Machine-learning estimates for known or invented materials:

VCrNi7Pt11 intermetallic (I-4m2, No. 119) | ML-r²SCAN | enthalpy of formation -0.24 eV/atom
sodium zinc tin antimonide (NaZnSnSb) (P2_12_12_1, No. 19) | ML-r2SCANh | enthalpy of formation -0.26 eV/atom
Mg6CGa2 (P2_1/c, No. 14) | ML-r2SCAN+rVV10 | enthalpy of formation -0.06 eV/atom
Ca3O(CO4) (Pnma, No. 62) | ML-HSEsol | enthalpy of formation -2.74 eV/atom
Sr4Au2W5 (P2/m) | ML-r²SCAN | enthalpy of formation 0.00 eV/atom
Rb3AsF6 (R3, No. 146) | ML-r²SCAN | enthalpy of formation -2.66 eV/atom
Cr2Si3O12 (I-4, No. 82) | ML-r2SCAN+rVV10 | enthalpy of formation -2.34 eV/atom
Ca4B2IrO9 (P-4m2) | ML-r²SCAN | enthalpy of formation -2.67 eV/atom